Machine-learning estimates, not calculations

PrMg(111) on CrB4(001) was studied in ML-estimated r2SCAN+rVV10, where its W_sep equals 3.13 J/m². Co2B(110) on Ag2BaSnSe4(010) was studied in ML-estimated r2SCAN+rVV10 (remark: this method failed a lab check: work of separation), where its W_sep equals 2.24 J/m². Ra(110) on TiRu(111) was studied in ML-estimated r2SCAN+rVV10, where its W_sep equals 2.06 J/m². Within ML-estimated r2SCAN+rVV10, Ag(111) on InTe(111) is found to have a W_sep of 1.3 J/m². Within ML-estimated r2SCAN+rVV10, the Ru(0001)/Sc-terminated ScB2(11−21) interface (remark: this method has passed no lab check, and failed one on pairs that react) is found to have a W_sep of 3.22 J/m². ScVO4(101) on cubic ZnS(110) was studied in ML-estimated r2SCAN+rVV10, where its W_sep equals 0.63 J/m². ScAlO3(100) on RbAu(110) was studied in ML-estimated r2SCAN+rVV10, where its W_sep equals 0.89 J/m². UO3(110) on Tl2PtCl6(110) was studied in ML-estimated r2SCAN+rVV10, where its W_sep equals 0.27 J/m². Within ML-estimated r2SCAN+rVV10, PrOI(001) on RuS2(100) is found to have a W_sep of 0.49 J/m². RhSi(111) on hexagonal GaN(0001)B was studied in ML-estimated r2SCAN+rVV10 (remark: this method failed a lab check: work of separation), where its W_sep equals 3.56 J/m². Pm-3m FeCo(110) on P-3m1 Ac2O3(0001) was studied in ML-estimated r2SCAN+rVV10 (remark: this method failed a lab check: work of separation), where its W_sep equals 1.48 J/m². Tm(0001) on hexagonal NbN(10-10) was studied in ML-estimated r2SCAN+rVV10, where its W_sep equals 3.81 J/m². perovskite CaSnO3(001) on Cu3TaSe4(110) was studied in ML-estimated r2SCAN+rVV10, where its W_sep equals 0.96 J/m². Within ML-estimated r2SCAN+rVV10, Be(10-11) on Pt(111) is found to have a W_sep of 5.08 J/m². Ag(100) on In2Ge2O7(010) was studied in ML-estimated r2SCAN+rVV10 (remark: this method failed a lab check: work of separation), where its W_sep equals 1.27 J/m². FeP2(101) on Gd3BiO3(100) was studied in ML-estimated r2SCAN+rVV10, where its W_sep equals 1.97 J/m².